amorphous Al59Si41 oxynitride with 31% N
functional: ML-r²SCAN
remark: a learned potential made the glass
dielectric constant κ (static): 7.9

amorphous Sb47Ga20Al17In16 oxide
functional: ML-r²SCAN
remark: a learned potential made the glass
dielectric constant κ (static): 13.2